Machine-learning estimates, not calculations

Q: What does surrogate r²SCAN+rVV10 give for In(001) (I4/mmm) deposited on RbLuO₂(101̄4) (R3̄m) (remark: this method failed a lab check: work of separation)?
A: The work of separation W_sep is 0.57 J/m2.